Estimates, from a fitted model

# ML-estimated average volume per atom [Å³]; ML-estimated total thermal conductivity [W/(cm K)]
Hf0.06Zr0.94Se2 = 25.1, 0.0500
SrTiSiS5 = 21.7, 0.0104
Ba3ErC3H9 = 14.21, 0.0161
Zn3Ba2Ge2N6 = 14.54, 0.0313
B11SCl11 = 20.5, 0.0246
Ca0.9Ba0.1Si2B2O8 = 10.61, 0.0381
Mg7As4H2Re2O22 = 12.12, 0.0251
Fe2RhC4F7O4 = 15.22, 0.0204
GdCoSe2ClO6 = 15.41, 0.0184
Fe2H3ClS3 = 15.80, 0.0298
BaCdSn3AsI7 = 36.8, 0.00291
KCu15 = 13.20, 1.29
Ti2Cl5Pt3Cs2F9 = 20.9, 0.0095
BaAl2P2 = 24.1, 0.0346
Bi3O2F5 = 14.80, 0.0089
CaSbSe2 = 27.4, 0.0122
triclinic NaHAs2Fe2O8 (P-1, no. 2) = 11.87, 0.0224
SnCCl3F3 = 21.7, 0.0090
Cu3NaOsO6 = 11.01, 0.0292
HfMnCu4 = 13.65, 0.159
monoclinic K2NaBiB2O6 (P21/c, no. 14) = 14.17, 0.0115
MnAu13 = 16.89, 0.82
SiCoC2N3F5 = 14.20, 0.0238
MnPH8C2N2F6 = 9.61, 0.0139